Output of a DFT surrogate:

tetragonal AuYCa2 in P4mm, no. 99, (111) surface | ML-r2SCAN | surface energy: 0.68 J/m2